{"formula": "Ta4TiS8", "sg": "P6_3/mmc", "xc": "ML-r2SCAN meta-GGA", "heat of formation [eV/atom]": -1.39}
{"formula": "BBi", "sg": "P21/m", "xc": "ML-DFT (PBEsol)", "intrinsic resistivity at 300 K [micro-ohm cm]": 14.6}
{"formula": "Ac2TlNaTe4", "sg": "P2/m", "xc": "ML-r2SCAN+rVV10", "predicted band gap [eV]": 1.50}
{"formula": "MnCd2Te2Se(100)", "sg": "Cmc2_1", "xc": "ML-r2SCAN+rVV10", "E_surf [J/m²]": 0.37}